Machine-learning estimates, not calculations

Task: estimate the surrogate HSE06 result for Nb on Si's site next to S on Si's site in diamond cubic Si [Fd-3m].
Answer: binding energy when E_F lies at the valence band's top -0.01 eV

Q: What does surrogate HSE06 give for the Al_i-Co_i pair in alpha-Al2O3 [R-3c] (remark: shallow levels aren't counted)?
A: The transition level above valence band (+4/+2) is 5.03 eV.

Task: estimate the ML-estimated HSE06 result for a single O interstitial and substitutional Mo on the Hf site on neighbouring sites in HfO2 [Pca21] (remark: shallow levels aren't counted).
Answer: ε(+2/0) − E_V 1.8 eV

Task: estimate the ML-HSE06 result for the first-neighbour pair formed by the Be_i defect and the F-on-O substitution in α-SnO [P4/nmm].
Answer: binding energy (positive if they attract) (Fermi level at the conduction band's bottom) -0.27 eV

Task: estimate the ML-HSE06 result for In on Ga's site next to Ti on Ga's site in zinc-blende GaP [F-43m].
Answer: binding energy for E_F pinned at the conduction band's bottom 0.03 eV

Q: What does ML-predicted r2SCAN give for Cl_As bound to a nearest-neighbour As vacancy, q = +1 in GaAs (zinc-blende)?
A: The rate-limiting migration barrier is 2.57 eV.

Q: What does ML-predicted r2SCAN give for the interstitial Zr atom carrying total charge +4 in LaAlO3 (rhombohedral)?
A: The migration barrier is 2.82 eV.

Q: What does estimated HSE06 give for Ga in place of one Si atom next to a N interstitial in 4H-SiC [P63mc]?
A: The defect-pair binding energy for Ga_Si(-1) + N_i(0) → Ga_Si–N_i(-1) is 0.07 eV.

Q: What does surrogate HSE06 give for a Hf_Zr substitution next to Li at a Zr site in monoclinic ZrO2 (remark: shallow levels aren't counted)?
A: The transition level for -1/-3 relative to the VBM is 1.71 eV.

Q: What does estimated HSE06 give for the P_O-Se_O pair in bixbyite Y2O3 (remark: shallow levels aren't counted)?
A: The +7/+5 ionization level above the VBM is 0.76 eV.

Q: What does estimated r2SCAN give for the +3 state of interstitial Co atoms in AlN (wurtzite)?
A: The energy barrier for diffusion (excluding formation) is 2.66 eV.

Q: What does estimated HSE06 give for a missing oxygen atom next to a lithium interstitial in β-Ga2O3 [C2/m] (remark: shallow levels aren't counted)?
A: The ε(+3/+1) above the valence band maximum is 2.39 eV.

Task: estimate the ML-r2SCAN result for W migration by the interstitial mechanism in YOF [R-3m] (rhombohedral, charge +4).
Answer: migration barrier 2.27 eV

Task: estimate the surrogate HSE06 result for the Se_O substitutional defect paired with the Si monovacancy at nearest-neighbour distance in orthorhombic Si2N2O (remark: shallow levels aren't counted).
Answer: ε(-1/-2) referenced to the valence band edge 3.37 eV

Task: estimate the estimated HSE06 result for the Ta-on-Ge substitution adjacent to Li on the Ge sublattice in argutite (GeO2).
Answer: neutral binding energy 3.89 eV

Q: What does surrogate HSE06 give for the nearest-neighbour configuration of a vacancy on the Zn sublattice and S on the Te sublattice in ZnTe [F-43m]?
A: The binding energy (attraction positive) for S_Te(0) + v_Zn(0) → S_Te–v_Zn(0) is 0.24 eV.

Q: What does ML-HSE06 give for Na in place of one Cd atom beside Mo in place of one Cd atom in cubic CdTe?
A: The energy lowering upon pairing, Mo_Cd(0) + Na_Cd(-1) → Mo_Cd–Na_Cd(-1) is 0.04 eV.

Task: estimate the surrogate HSE06 result for the nearest-neighbour configuration of the B vacancy and the Cu interstitial in bulk hexagonal BN.
Answer: binding energy (positive if they attract) (v_B(-2) + Cu_i(0) → v_B–Cu_i(-2)) 5.76 eV

Task: estimate the estimated HSE06 result for a complex of Re at a Mo site and substitutional Re on the Mo sublattice in 2H-MoS2 [P63/mmc] (remark: shallow levels aren't counted).
Answer: (+2/+1) level measured from the valence band maximum 0.43 eV

Q: What does surrogate HSE06 give for As substituting for Ca next to Al on the Ca sublattice in CaF2 [Fm-3m]?
A: The binding energy associated with Al_Ca(-1) + As_Ca(-3) → Al_Ca–As_Ca(-4) is 1.19 eV.

Task: estimate the estimated r2SCAN result for As interstitial with charge +3 in anatase TiO2.
Answer: diffusion barrier 1.4 eV

Q: What does ML-predicted HSE06 give for S substituting for O next to a single Fe interstitial in bixbyite In2O3 (remark: shallow levels aren't counted)?
A: The ε(+1/0) above the valence band maximum is 2.56 eV.

Q: What does ML-estimated r2SCAN give for N atom at an interstitial site in bcc Nb?
A: The energy barrier for diffusion (excluding formation) is 1.41 eV.

Q: What does ML-predicted HSE06 give for the Cu_Hf-F_O pair in hafnon, HfSiO4?
A: The complex binding energy, Cu_Hf(-3) + F_O(-1) → Cu_Hf–F_O(-4) is -0.32 eV.

Task: estimate the estimated HSE06 result for the H_Ge-Sb_Si complex in SiGe, ordered as zinc blende (the real alloy is random).
Answer: complex binding energy, H_Ge(-1) + Sb_Si(+1) + e⁻ → H_Ge–Sb_Si(-1) 1.21 eV

Task: estimate the ML-predicted HSE06 result for a nearest-neighbor pair of a Si_N substitution and a Nb_Si substitution in β-Si3N4 (remark: shallow levels aren't counted).
Answer: ε(-1/-2) above the valence band maximum 4.68 eV

Task: estimate the ML-predicted HSE06 result for W occupying one Sr site paired with the Li interstitial at nearest-neighbour distance in tetragonal SrTiO3 [I4/mcm].
Answer: binding energy of the +3 complex 0.18 eV

Q: What does ML-estimated HSE06 give for Ge substituting for Zn paired with substitutional Al on the Ga site at nearest-neighbour distance in InGaZnO4 [P2/m] (an ordered alloy)?
A: The neutral binding energy is -0.02 eV.

Task: estimate the ML-predicted HSE06 result for one Mg atom in place of a host Sn atom and a vacancy left by a missing O atom on neighbouring sites in tetragonal rutile SnO2.
Answer: defect-pair binding energy for Mg_Sn(-2) + v_O(+2) → Mg_Sn–v_O(0) 2.32 eV

Task: estimate the ML-predicted HSE06 result for C on N's site next to Ca on Ga's site in wurtzite GaN (remark: shallow levels aren't counted).
Answer: charge transition level (+4/+2) below the conduction band minimum 2.58 eV

Task: estimate the estimated HSE06 result for an extra, interstitial chlorine atom beside a cadmium atom occupying a cerium site in ceria (CeO2).
Answer: fixed-charge binding energy (q = -3) 0.68 eV

Q: What does ML-predicted HSE06 give for the nearest-neighbour pair of the Mg_La substitutional defect and Si occupying one O site in hexagonal La2O3?
A: The neutral binding energy is 3.3 eV.